Compound, Symmetry, Functional, Ionization energy [eV]
MgIn4As4Se (11-20) surface, "R3m, No. 160", ML-r2SCAN+rVV10, 5.23